Estimates, from a fitted model

Columns: ML-estimated band-gap energy [electron volts]; ML-estimated thermal conductivity [W/(m K)]; ML-estimated volume per atom [Å³]; ML-estimated formation energy [eV/atom]; ML-estimated α_L [10⁻⁶/K]
SrPb0.8Ba0.2O3 = 1.90 1.21 15.28 -2.1 11.4
KSbS1.96O0.04 [C2/c] = 1.83 1.11 28.6 -0.8 28.3
SrY0.6Eu1.4Si3O10 = 3.59 3.49 13.26 -3.4 5.3
Ba2In0.6Fe0.4OsO6 = 1.06 2.31 13.89 -2.3 9.2
Zn3Ge3O10 = 4.66 6.1 10.32 -1.9 8.1
MgAsSe = 1.70 3.80 23.2 -0.9 10.7
EuIn2PbS5 = 1.50 0.89 23.9 -1.1 13.9
RbTbSe4 = 1.69 1.06 28.6 -1.3 19.8